| formula | space group | system | theory | remark | result |
|---|---|---|---|---|---|
| Sr0.5Ca0.5HfO3/SrSnO3 heterostructure, pseudomorphic on KNbO3(001) | - | - | an ML model of a dielectric-dependent hybrid + SOC | this method failed a lab check | electron barrier from Sr0.5Ca0.5HfO3 into SrSnO3 -2.22 eV |
| rhombohedral arsenic | No. 166 | dilute Al dopant | ML-r2SCAN+rVV10 | - | heat of solution ΔH_sol from the pure element 0.10 eV |
| rhombohedral SrZnS2(10-17) | No. 166 | from the bulk band edges | ML-r2SCAN meta-GGA | - | ionization potential (IP) 5.17 eV |
| tilasite (CaMg(AsO4)F) | - | N at the O position | ML-HSE06 hybrid DFT | further charges may be stable | (0/-1) level relative to the valence band maximum 2.92 eV |
| Y3ZnGa9Au | P-3 | - | ML-r2SCAN meta-GGA | - | Drude plasma energy ħΩ_p 3.91 eV |
| Lu2Zn2O5 | Amm2 | - | ML-r2SCAN meta-GGA | - | formation energy -2.76 eV atom⁻¹ |
| CuAu(101) on BN(0001) (layered boron nitride structure) | - | - | ML-r2SCAN+rVV10 with HSE06 band edges | - | φ_Bn 3.53 eV |
| hexagonal Mg4SeO3(11-24) | No. 187 | from the bulk band edges | ML-HSE06 hybrid DFT | - | ionization potential (IP) 4.71 eV |
| wurtz-kesterite Ag2ZnSiS4 | - | As at the S position | ML-HSE06 hybrid DFT | further charges may be stable | (0/-1) level relative to the valence band maximum 1.32 eV |
| Be4GeSiSe4 | R3m | - | ML-r2SCAN+rVV10 | - | modulus of rigidity 55 GPa |
| triclinic AuSeO4 | No. 2 | Se interstitial | ML-r2SCAN+rVV10 with HSE06 band edges | further charges may be stable | (0/-1) level relative to the valence band maximum 1.68 eV |
| BL GeP2 | - | - | ML-r2SCAN+rVV10 | this method failed a lab check | interlayer separation energy 0.301 J/m2 |
| rhombohedral Ba3Lu4O9 | No. 146 | - | ML-r2SCAN meta-GGA | - | mean linear CTE at 300 K 8.8 ×10⁻⁶ K⁻¹ |
| germanium-tellurium-selenium glass (11 at.% Ge, 59 at.% Te and 30 at.% Se) | - | - | ML-r2SCAN+rVV10 | a learned potential made the glass | mass density 5.19 g cm⁻³ |
| triclinic Cu4Ga20TeS31 | No. 1 | - | ML-HSE06 hybrid DFT | - | predicted electronic band gap 2.27 eV |
| WN (0001) contact on ZnSnAs2 (101) | - | - | ML-r2SCAN+rVV10 with HSE06 band edges | this method failed a lab check | φ_Bn 0.38 eV |
| InAs/In0.875Al0.125Sb on AlSb(001) | - | - | ML-HSE06 + SOC | this method failed a lab check | electron barrier from InAs into In0.875Al0.125Sb 0.91 eV |
| InAlN (In content 12.5%)/InAlN (In content 25%) heterostructure, pseudomorphic on GaN(0001) | - | - | ML-HSE06 + SOC | this method failed a lab check | hole barrier from In0.125Al0.875N into In0.25Al0.75N -0.29 eV |
| NbIr (101)/BaS (100) interface | - | - | ML-r2SCAN+rVV10 | this method failed a lab check | work of interfacial separation 1.27 J/m2 |
| monoclinic FeSn7Mo2Pt6 | No. 11 | - | ML-r2SCAN meta-GGA | - | modulus of rigidity 51 GPa |
| NiPN2 | I-42d | - | ML-r2SCAN meta-GGA | - | clamped-ion permittivity ε_∞ computed with the r2SCAN functional 8.0 |
| Zn-In-Hf-Ga-O glass (cation ratio Zn:In:Hf:Ga = 54:20:16:10) | - | - | ML-r2SCAN meta-GGA | a learned potential made the glass | static dielectric constant 15.0 |
| orthorhombic SrCu2Se2 | No. 62 | T = 300 K | ML-r2SCAN+rVV10 | - | lattice thermal conductivity κ_pure of isotopically pure material 0.90 W m-1 K-1 |
| BiMn2SnO6 | P1 | (100) surface | an ML model of the study of adsorption in HSE06 (starting from r2SCAN's structures) | - | adsorption energy E_ads of OH calculated with the HSE06 hybrid functional 0.51 eV |